lithium copper telluride Li$_2$Cu$_3$Te$_{10}$ (C2)
functional: ML-r2SCAN
ΔH$_f$: -0.2 eV atom⁻¹